Read every value below as a machine-learned estimate of what the stated method would give, not as a calculation or measurement. Some random noise has been added.

The predicted Eb (positive means attraction) for neutral pair from neutral constituents for the silver interstitial complexed with the gold interstitial in zircon-type HfSiO4, using ML-estimated hybrid DFT (HSE06), is 3.4 eV.
Method: ML-estimated hybrid DFT (HSE06); property: binding energy (positive if they attract) (between neutral defects); structure: interstitial Co next to interstitial O in bixbyite In2O3 (Ia-3); value: 2.8 eV.
When interstitial Cu next to a Li substitutional on W in 2H-WS2 (P63/mmc) is treated with ML-estimated hybrid DFT (HSE06), the binding energy (positive if they attract) (between neutral defects) is 1.68 eV.
In this work, the pair binding energy (neutral defects, positive = bound) for the Ga-Au pair (Ga_Si–Au_Si) in zinc-blende Si₀.₅Ge₀.₅ (an ordered alloy) at the ML-estimated hybrid DFT (HSE06) level is 0.4 eV.
Based on ML-estimated hybrid DFT (HSE06), the binding energy (positive means attraction) for neutral defects for the Cl–B complex (Cl_i–B_Ge) in quartz-type germania is estimated at 3.0 eV.
The entry for the lanthanum (111)/rock salt-structured titanium nitride (001) boundary decorated with 9.5e14 atoms/cm² of carbon (remark: not checked against measurements) records the ML-estimated DFT (r2SCAN) separation energy per unit area (after relaxation, impurity kept on the side that minimizes the energy) as about 0.0 J/m2.
Evaluating the dopant segregation energy for the Cl_i defect at the interface of TaSn2 on SiGe (001) (remark: an idealized interface) with ML-estimated DFT (r2SCAN) gives -2.67 eV.
Here the work of separation (relaxed, with the impurity staying on whichever surface gives the lower energy) for iridium (111) bonded to ruthenium diboride-structured osmium diboride (210) with 8.8 carbon atoms per square nanometre in between (remark: not checked against measurements) is given by ML-estimated DFT (r2SCAN) as 2.78 J/m2.
The ML-estimated DFT (r2SCAN) functional places the segregation energy (dopant energy at the best interface site minus that inside the semiconductor) for an extra boron atom between lattice sites at the interface of silicon (001) with an overlayer of amorphous Y0.8Al0.2O1.5 (remark: an idealized interface; a learned potential made the glass) at -2.5 eV.
Property: overall cluster binding energy (all species neutral, positive when more stable than the fully separated parts); system: a dopant-vacancy complex of composition S3ZnV in Si; ML-estimated hybrid DFT (HSE06) value: 9.96 eV.
The ML-estimated r2SCAN+rVV10 data give the interfacial work of separation for molybdenum disilicide-structured molybdenum disilicide (110) coated with zinc (0001), with 1.1e15 nitrogen atoms per square centimetre at the boundary (remark: this method has passed no lab check, and failed one on pairs that react) as about 1.3 J/m2.
Going by ML-estimated hybrid DFT (HSE06), the E_bind (positive = bound) for neutral defects for Li on W's site next to interstitial Fe in 2H-WS2 (P63/mmc) should be 2.0 eV.
Turning to an interface between La2Ni3 (relaxed from COD 1540869) and silicon (001) containing zirconium at an interstitial site (remark: an idealized interface), the ML-estimated DFT (r2SCAN) interface segregation energy amounts to about -2.2 eV.
As for an interstitial chromium atom at the boundary between silicon (001) and a film of trichromium silicide (remark: an idealized interface), the segregation energy (minimum dopant energy over interface sites minus its energy within the semiconductor) with ML-estimated DFT (r2SCAN) comes out at -2.3 eV.
What does ML-estimated DFT (r2SCAN) give for the separation energy per unit area (after relaxation, impurity kept on the side that minimizes the energy) of a layer of tin (100) on a substrate of Mo-terminated CuAl2-structured dimolybdenum boride (001) with carbon impurities at 2.2e14 cm⁻² sandwiched between them (remark: not checked against measurements)? 2.2 J/m2.
Modelling Ge_In-Si_O in bixbyite indium oxide (Ia-3, cubic) with ML-estimated hybrid DFT (HSE06), one finds that the complex binding energy (positive = bound) for neutral defects is 1.2 eV.
According to ML-estimated DFT (r2SCAN), the relaxed adhesion energy (work per area to split the interface, minimized over which surface keeps the impurity) for the niobium (110)-on-matlockite-structured lanthanum oxychloride (001) interface carrying 3.0e14 atoms/cm² of aluminum (remark: not checked against measurements) equals 0.14 J/m2.
In the ML-estimated DFT (r2SCAN) description of antimony (0001) bonded to Mo-terminated A15-structured trimolybdenum silicide (001) with fluorine at a coverage of 1.33 ML in between (remark: not checked against measurements), the interfacial work of separation (both surfaces relaxed, impurity retained by the one that binds it more strongly) is about 0.13 J/m2.
